Estimates for ideal, clean interfaces

Task: estimate the ML-r2SCAN+rVV10 result for the Cr2AlC(10-10) (P6_3/mmc)/HfH2(101) (I4/mmm) interface.
Answer: work of separation 1.78 J/m²

Task: estimate the ML-r2SCAN+rVV10 result for Pm-3m HfRu(100) on Fddd TiSi2(001).
Answer: work of separation 4.77 J/m²

Q: What does ML-r2SCAN+rVV10 give for the TaON(100) (P2_1/c)/Sr2Ge(100) (Pnma) interface?
A: The work of separation is 1.46 J/m².

Task: estimate the ML-r2SCAN+rVV10 result for CaZrO3(001) (orthorhombic perovskite structure) with a Cd(0001) overlayer (remark: this method failed a lab check: a work of adhesion's change between two substrates).
Answer: work of separation 0.56 J/m²

Q: What does ML-r2SCAN+rVV10 give for the SrBi2Ta2O9(100) (Cmc2_1)/SnF4(001) (I4/mmm) interface?
A: The work of separation is 0.36 J/m².

Q: What does ML-r2SCAN+rVV10 give for the CoPt(101) (P4/mmm)/LaSn3(111) (Pm-3m) interface?
A: The work of separation is 2.74 J/m².

Task: estimate the ML-r2SCAN+rVV10 result for the Pd4Se(100) (P-42_1c)/Cu3Al(100) (Pmmn) interface.
Answer: work of separation 3.6 J/m²

Q: What does ML-r2SCAN+rVV10 give for the Ir(100) (Fm-3m)/LiGa(111) (Fd-3m) interface?
A: The work of separation is 3.53 J/m².

Task: estimate the ML-r2SCAN+rVV10 result for the CaAg(001) (Cmcm)/CsPbBr3(010) (Pnma) interface (remark: this method failed a lab check: work of separation).
Answer: work of separation 1.37 J/m²

Task: estimate the ML-r2SCAN+rVV10 result for the AuSn(10-11) (P6_3/mmc)/TbAsO4(100) (I4_1/amd) interface (remark: this method failed a lab check: work of separation).
Answer: work of separation 0.57 J/m²

Task: estimate the ML-r2SCAN+rVV10 result for the TiAl(110) (P4/mmm)/NbRu(101) (P4/mmm) interface.
Answer: work of separation 3.99 J/m²

Task: estimate the ML-r2SCAN+rVV10 result for the Ni3B(010) (Pnma)/LiI(100) (Fm-3m) interface (remark: this method failed a lab check: work of separation).
Answer: work of separation 1.3 J/m²

Task: estimate the ML-r2SCAN+rVV10 result for the ThN(111) (Fm-3m)/BP(110) (F-43m) interface (remark: this method failed a lab check: work of separation).
Answer: work of separation 3.19 J/m²

Q: What does ML-r2SCAN+rVV10 give for the SnO2(101) (P4_2/mnm)/RbDyO2(0001) (R-3m) interface?
A: The work of separation is 0.61 J/m².

Task: estimate the ML-r2SCAN+rVV10 result for the WC(10-10) (P-6m2)/Ca4P2O(110) (I4/mmm) interface (remark: this method failed a lab check: work of separation).
Answer: work of separation 1.14 J/m²

Task: estimate the ML-r2SCAN+rVV10 result for the La(0001) (P6_3/mmc)/Pt(100) (Fm-3m) interface.
Answer: work of separation 4.86 J/m²